Estimates from a network trained on simulations for materials that may not exist

crystal  space group  method  n-type DOS effective mass [m0]
orthorhombic Rb3ScAs2  Ibam  ML-r2SCAN+rVV10  0.29
K2BeSi4O10  P21/c  ML-r²SCAN  0.52
Sn2MnB6O12  R-3  ML-r2SCAN+U  1.96
cubic PrCu3In4O12  Im-3  ML-r2SCAN+U  16.3
monoclinic LiTl4Cl5  C2/m  ML-r2SCAN+rVV10  0.77
monoclinic Pb2CuP2O8(OH)  P21/m  ML-r2SCAN+U  13.3
orthorhombic Na2CaZnP2  Pmm2  ML-r²SCAN  0.41
rhombohedral MnCr2SiSe6  R3  ML-r²SCAN  1.89
C15H13BrCl2N2O3  P-1  ML-r2SCAN+rVV10  7.8
rhombohedral K3Co(NO2)6  R-3  ML-r2SCAN+U  13.6
CaIn2Te4  P21/c  ML-r²SCAN  0.72
monoclinic Sr2U3B2N2O10  Cc  ML-r²SCAN  10.5
monoclinic K3CeSc4Sn2Se12  P2/c  ML-r2SCAN+rVV10  2.41
C11H16NO5P  P21  ML-r2SCAN+rVV10  6.4
trigonal Ba4CoPd3I4O24  P312  ML-r²SCAN  6.3
orthorhombic Ba2HgF6  Immm  ML-r²SCAN  0.78
K3AlF6  R-3  ML-r²SCAN  0.57
GeO  P212121  ML-r²SCAN  0.92
monoclinic GeCoPaO5  C2/c  ML-r2SCAN+U  19.6
Ca3AsP  Cmmm  ML-r2SCAN+rVV10  0.58
cubic Pb2MnSeO6  Fm-3m  ML-r2SCAN+U  0.58
trigonal TlPbCrCl6  P312  ML-r2SCAN+U+rVV10  5.4
cubic La2TaWO6  Fm-3m  ML-r2SCAN+U  3.2
orthorhombic RbLaP4Se3S2  Pbcm  ML-r2SCAN+rVV10  2.11